Estimates for ideal, clean interfaces

## monoclinic LuTaO4(010) with a tetragonal TaMoN(001) overlayer
ML-estimated r2SCAN+rVV10 results
remark: this method failed a lab check: work of separation
work of separation W_sep: 1.03 J m-2

## tetragonal NbGa3(112) with a tetragonal TiAl(001) overlayer
ML-estimated r2SCAN+rVV10 results
work of separation W_sep: 3.93 J m-2